These calculated values have been blurred a little, so none is exact.

If you need the conduction band offset (Al0.375Ga0.625As0.1875P0.8125 relative to Al0.3125Ga0.6875As0.625P0.375) for Al0.3125Ga0.6875As0.625P0.375/Al0.375Ga0.625As0.1875P0.8125 on In0.1875Ga0.8125P(001), approximate HSE06 + SOC gives -0.42 eV.
Based on approximate HSE06 + SOC, the conduction band offset (GaAs0.5625P0.4375 relative to In0.5625Al0.4375P) for InxAl1−xP (x = 0.5625)/GaAs1−xPx (x = 0.4375) on a (110) GaAs substrate is estimated at -0.10 eV.
We consider β-Al1.5In0.25Ga0.25O3/β-Al0.5In0.25Ga1.25O3 on a (−201) β-Al1.25In0.25Ga0.5O3 substrate, for which the approximate dielectric-dependent hybrid + SOC conduction band offset (β-Al0.5In0.25Ga1.25O3 relative to β-Al1.5In0.25Ga0.25O3) is about -0.58 eV.
The approximate HSE06 + SOC number for the conduction band offset (GaSb relative to InAs0.75Sb0.25) of InAs1−xSbx (x = 0.25)/GaSb on a (001) GaSb substrate is 0.70 eV.
For a system consisting of InxGa1−xAs (x = 0.75)/InP on a (001) InP substrate, the approximate HSE06 + SOC conduction band offset (InP relative to In0.75Ga0.25As) is 0.44 eV.
The approximate HSE06 + SOC result for the conduction band offset (In0.6875Ga0.3125P relative to In0.3125Al0.6875As) of In0.3125Al0.6875As/In0.6875Ga0.3125P on In0.6875Ga0.3125P(001) is about -0.34 eV.
For the conduction band offset (InAs0.375P0.625 relative to In0.5Al0.5As0.625P0.375) for In0.5Al0.5As0.625P0.375/InAs1−xPx (x = 0.625) on a (001) InP substrate, the approximate HSE06 + SOC value is about -0.52 eV.
What does approximate dielectric-dependent hybrid + SOC give for the conduction band offset (BaTiO3 relative to KNb0.5Sb0.5O3) of KNbxSb1−xO3 (x = 0.5)/BaTiO3 on a (001) SrTiO3 substrate (remark: this method failed a lab check: barrier for electrons)? about -0.9 eV.
The approximate HSE06 + SOC data give the conduction band offset (In0.75Ga0.25P relative to InP) for InP/InxGa1−xP (x = 0.75) on a (001) InP substrate as 0.0 eV.
The conduction band offset (Al0.625Ga0.375As relative to GaAs) that approximate HSE06 + SOC assigns to GaAs/Al0.625Ga0.375As on GaAs(001) is about 0.41 eV.
Next is AlxGa1−xN (x = 0.4375)/AlxGa1−xN (x = 0.125) on a (0001) AlN substrate, where approximate HSE06 + SOC puts the conduction band offset (Al0.125Ga0.875N relative to Al0.4375Ga0.5625N) at -0.53 eV.
For the conduction band offset (Si0.59375Ge0.40625 relative to Si0.875Sn0.125) for Si1−xSnx (x = 0.125)/Si1−xGex (x = 0.40625) on a (001) Si substrate, the approximate HSE06 + SOC value is 0.08 eV.
